amorphous Si60Sr32Zr8 oxide by ML-r2SCAN+rVV10 (remark: a learned potential made the glass) → modulus of elasticity in tension 66 GPa
(V,Gd)Ox-inserted amorphous SiO2/HfO2 (inserted cations: 75% V, 25% Gd) by ML-r2SCAN meta-GGA (remark: a learned potential made the glass; this method failed a lab check; the HfO2 is largely crystalline) → Vth change -0.240 V
V(AsO4)F (space group C2/m) by ML-r2SCAN+U+rVV10 → hole effective mass 9.3 mₑ
Si25Zr5.6P2.3O67.1 glass by ML-r2SCAN meta-GGA (remark: a learned potential made the glass) → zero-frequency dielectric constant 5.17
Ag(111) coating on Ga2O3(01−12) (corundum structure) by ML-r2SCAN+rVV10 with HSE06 band edges → Schottky barrier height for electrons 1.36 eV
rhombohedral ZnAlPO (space group R3m) by ML-r2SCAN+rVV10, quasi-harmonic to first order → αV/3 at 300 K (r2SCAN) 5.8 10⁻⁶/K
tetragonal ordered K0.5Na0.5AlTeS (space group P4212) by ML-r2SCAN+rVV10 → ΔEf -1.12 eV/atom
Nb2InC (space group P63/mmc) by ML-r2SCAN meta-GGA → room-temperature resistivity 21.3 micro-ohm cm
monoclinic KMg(TeO4)F (space group C2/c) by ML-r2SCAN+U and HSE06 → ε∞ 2.56
triclinic C38H24Co2N6F10 (space group P-1) by ML-HSE06 hybrid DFT → estimated electronic band gap 3.11 eV
triclinic C14H16O5 (space group P-1), v_O center, at the chemical potential limit most favorable to the defect by ML-r2SCAN with HSE06 band edges (remark: further charges may be stable) → formation energy ΔEf with the Fermi level at the center of the bandgap 0.64 eV
trigonal PdPtBr6 (space group P-31m) by ML-r2SCAN meta-GGA → conduction-band effective mass 2.58 mₑ
monoclinic GaAl2Te3 (space group C2/m), v_Te center by ML-r2SCAN with HSE06 band edges (remark: further charges may be stable) → donor level (+1/0) above Ev 0.24 eV
Al(001) coating on ZrO2(101) (tetragonal zirconia structure) by ML-r2SCAN+rVV10 (remark: this method failed a lab check) → interface separation energy 1.06 J/m2
(001)-oriented tetragonal SrAu2S2 surface (space group I41/amd), from the bulk band edges by ML-r2SCAN+rVV10 → VBM depth below vacuum 5.02 eV
cubic ordered MgTe0.75S0.25 (space group P-43m), diffusion of interstitial magnesium, ion charge: 2, path: the easiest by ML-HSE06 on a learned potential's paths → diffusion barrier 0.79 eV
hexagonal Y3RbGeS7 (space group P63), v_Y center, at the chemical potential limit most favorable to the defect by ML-r2SCAN with HSE06 band edges (remark: further charges may be stable) → formation energy ΔEf with the Fermi level at the center of the bandgap 1.62 eV
Si23.5Hf11.1O58.3N7.2 glass by ML-r2SCAN meta-GGA (remark: a learned potential made the glass) → zero-frequency dielectric constant 7.6
K2BaPt4 (space group Pmma) by ML-r2SCAN meta-GGA → modulus of rigidity (G) 24.6 GPa
orthorhombic ordered Ta7Ti3Mo0.5W1.5 (space group Pmma) by ML-r2SCAN meta-GGA → incompressibility 187 GPa
trigonal Ta3SI7 (space group P3m1) by ML-r2SCAN+rVV10 → ΔEf -0.69 eV/atom
Ba39.2B8.6O52.2 glass by ML-r2SCAN+rVV10 (remark: a learned potential made the glass) → modulus of elasticity in tension 37.7 GPa
(10-11)-oriented hexagonal Ni6RhIr surface (space group P-6m2) by ML-r2SCAN meta-GGA → specific surface energy 2.33 J/m2
rhombohedral Zr6ZnSiSn4Bi4 (space group R3m) by ML-r2SCAN meta-GGA → estimated electronic band gap 0.00 eV
Ga(010) coating on TeO2(101) (paratellurite structure) by ML-r2SCAN+rVV10 (remark: this method failed a lab check) → interface separation energy 0.90 J/m2
BiAlO3(11-20) [R3c] contacted by NiMnSb(111) [F-43m] by ML-r2SCAN+rVV10 with HSE06 band edges (remark: this method failed a lab check) → Schottky barrier height for electrons 0.86 eV
CsPbGaBr6 (space group P3221) by ML-r2SCAN+rVV10 → hole effective mass 9.0 mₑ
CaCd2As2(0001) [P-3m1]/ZrO2(100) [P42/nmc] by ML-r2SCAN+rVV10 with HSE06 band edges → band offset VBM(CaCd2As2) − VBM(ZrO2) 3.55 eV
cubic ZnSnF6 (space group Fm-3m) by ML-HSE06 hybrid DFT → estimated electronic band gap 6.08 eV
tetragonal YAlN2 (space group I-42d) by ML-r2SCAN meta-GGA (remark: without LO-TO splitting) → top zone-centre optical mode 743 1/cm
CaRh2Si2 (space group I4/mmm) by ML-r2SCAN meta-GGA → room-temperature resistivity 12.0 micro-ohm cm
Ta4Zn3InRu6W2 (space group Pmm2) by ML-r2SCAN meta-GGA → incompressibility 239 GPa